These calculated values have been blurred a little, so none is exact

| Formula | Symmetry | Case | Method | Remark | Result |
|---|---|---|---|---|---|
| monoclinic HfO2 | P21/c | F on O's site next to S on O's site | approximate DFT-HSE06 | F_O–S_O(+5) may not be converged; a level of F_O–S_O may be missing | Eb ((F_O-S_O)⁵⁺ from F_O⁺ + S_O⁴⁺, positive means attraction) -0.26 eV |
| IGZO (InGaZnO4) | P2/m | complex formed by N incorporated on the O sublattice and W incorporated on the In sublattice, long-range-ordered alloy | approximate DFT-HSE06 | - | Eb ((N_O-W_In)²⁺ from N_O⁰ + W_In²⁺, positive means attraction) 1.29 eV |
| low quartz (silica) | - | complex formed by P incorporated on the Si sublattice and a vacant O site | approximate DFT-HSE06 | - | Eb (neutral pair from neutral constituents, positive means attraction) 1.36 eV |
| wurtzite GaN | P63mc | As on N's site next to B on Ga's site | approximate DFT-HSE06 | - | Eb (n-type limit, EF = Ec, positive means attraction) 0.49 eV |
| HZO (HfZrO4) | Pc | complex formed by Y incorporated on the Zr sublattice and a vacant O site, long-range-ordered alloy | approximate DFT-HSE06 | - | Eb ((Y_Zr-Va_O)³⁻ from Y_Zr⁻ + Va_O²⁻, positive means attraction) -0.35 eV |
| 4H-SiC | P63mc | Mg on Si's site next to vanadium (V, which isn't a vacancy) on Si's site | approximate DFT-HSE06 | - | Eb ((Mg_Si-vanadium_Si)²⁻ from Mg_Si²⁻ + vanadium_Si⁰, positive means attraction) 0.9 eV |
| diamond cubic silicon | - | complex formed by a substitutional In impurity and a Li interstitial | approximate DFT-HSE06 | - | Eb (EF = Ev + Eg/2, positive means attraction) 0.71 eV |
| wurtzite aluminum nitride | P6_3mc | complex formed by O incorporated on the N sublattice and O incorporated on the N sublattice | approximate DFT-HSE06 | - | Eb ((O_N-O_N)²⁺ from O_N⁺ + O_N⁺, positive means attraction) -0.44 eV |
| α-alumina | - | complex formed by Ge incorporated on the Al sublattice and a H interstitial | approximate DFT-HSE06 | - | Eb ((Ge_Al-H_i)⁰ from Ge_Al⁺ + H_i⁻, positive means attraction) 1.12 eV |